## CsPdCl3 (Ibam)
ML-r2SCAN and r2SCAN+rVV10 results
ε∞: 3.2

## Ca₃Hf₂N₄ (P3̄m1, #164)
ML-r2SCAN, quasi-harmonic to first order results
r²SCAN orientation-averaged coefficient of linear thermal expansion at 300 K: 10 ppm/°C

## CaMg₂Bi₂ (P3̄m1, #164), substitutional vanadium impurity at the bismuth site
ML-r2SCAN+rVV10 with HSE06 band edges results
remark: further charges may be stable
transition level ε(0/-1) measured from the VBM: 0.3 eV

## CaZr₀.₇₅Sn₀.₂₅O₃/strontium stannate heterojunction on a (001) Ca₀.₅Pb₀.₅HfO₃ substrate
an ML model of a dielectric-dependent hybrid+SOC results
remark: this method failed a lab check
ΔEv (CaZr₀.₇₅Sn₀.₂₅O₃ relative to SrSnO₃): 0.2 eV

## Fm-3m Li2O(111) on R-3c AlF3(01-12)
ML-r2SCAN+rVV10 results
remark: this method failed a lab check
work of separation per unit area: 0.3 J/m2

## Cd₅P₂ (R3̄m, #166)
ML-r2SCAN+D4, from the Fermi surface results
average plasma frequency ωp: 4.3 eV

## RbTaWO₆ (Pnma, #62)
ML-r2SCAN results
estimated band gap: 3.3 eV

## LiSrAs (P6̄m2, #187), Asᵢ, at the defect's most favorable μ limit
ML-r2SCAN+rVV10 with HSE06 band edges results
remark: further charges may be stable
defect formation enthalpy with the Fermi energy at midgap: 2.1 eV